# Surrogate-model predictions for real and hypothetical materials

Formula; Theory; Remark; Form. energy [eV per atom]
amorphous Si70Ta30 oxynitride with 24% N; ML-r2SCAN meta-GGA; a learned potential made the glass; -2.38
a-Sb15Te69S16; ML-r2SCAN+D3; a learned potential made the glass; 0.04
a-Si0.73Al0.27O1.676N0.126; ML-r2SCAN meta-GGA; a learned potential made the glass; -2.79
a-Ga10Ge18As22S50; ML-r2SCAN+D3; a learned potential made the glass; -0.26
amorphous 77.5TeO2·12.4Sc2O3·10.1MgO; ML-r2SCAN meta-GGA; a learned potential made the glass; -1.92
a-Ge23Se17S60; ML-r2SCAN+D3; a learned potential made the glass; -0.15
a-Ge15As15S70; ML-r2SCAN+D3; a learned potential made the glass; -0.14
a-Si0.81Al0.19O1.433N0.315; ML-r2SCAN meta-GGA; a learned potential made the glass; -2.54
a-Si0.64Sc0.22Y0.14O1.661N0.106; ML-r2SCAN meta-GGA; a learned potential made the glass; -3.06
a-As5Te6S89; ML-r2SCAN+D3; a learned potential made the glass; 0.04
amorphous 44MgO·19Al2O3·36.9SiO2; ML-r2SCAN meta-GGA; a learned potential made the glass; -2.99
amorphous 37.5Al2O3·52.9SiO2·9.6Sc2O3; ML-r2SCAN meta-GGA; a learned potential made the glass; -3.11
amorphous 55La2O3·28.4Y2O3·16.5SiO2; ML-r2SCAN meta-GGA; a learned potential made the glass; -3.47
amorphous 66.3MgO·20.5Y2O3·13.3GeO2; ML-r2SCAN meta-GGA; a learned potential made the glass; -3.04
a-Ga25Ge16As26Se33; ML-r2SCAN+D3; a learned potential made the glass; -0.27
a-Si37As14Sb10Se39; ML-r2SCAN+D3; a learned potential made the glass; -0.16
a-Ge17As27Te47Se9; ML-r2SCAN+D3; a learned potential made the glass; 0.07
a-Ga17Sb34Se49; ML-r2SCAN+D3; a learned potential made the glass; -0.30
a-Ge14Si14Te72; ML-r2SCAN+D3; a learned potential made the glass; 0.05
a-Ta0.54Si0.46O1.356N0.609; ML-r2SCAN meta-GGA; a learned potential made the glass; -2.24
a-Ga12Ge17As16Te12Se43; ML-r2SCAN+D3; a learned potential made the glass; -0.19
a-Sb16Se69S15; ML-r2SCAN+D3; a learned potential made the glass; 0.02
amorphous Mg50Ga25Al25 oxide; ML-r2SCAN meta-GGA; a learned potential made the glass; -2.72
a-Ge25As56Te19; ML-r2SCAN+D3; a learned potential made the glass; 0.06
amorphous Si83Sc17 oxide; ML-r2SCAN meta-GGA; a learned potential made the glass; -3.02
a-Ge7Sb60Se33; ML-r2SCAN+D3; a learned potential made the glass; -0.05
amorphous 33.3La2O3·55.1SiO2·11.6Al2O3; ML-r2SCAN meta-GGA; a learned potential made the glass; -3.38
amorphous Sb75Ta25 oxynitride with 28% N; ML-r2SCAN meta-GGA; a learned potential made the glass; -1.57
amorphous Al33Si29La26Ta12 oxide; ML-r2SCAN meta-GGA; a learned potential made the glass; -3.23
a-Ge27Sb9Se64; ML-r2SCAN+D3; a learned potential made the glass; -0.18
a-(GeO2)0.93(Al2O3)0.07; ML-r2SCAN meta-GGA; a learned potential made the glass; -2.21
amorphous 31Al2O3·24Sc2O3·45SiO2; ML-r2SCAN meta-GGA; a learned potential made the glass; -3.23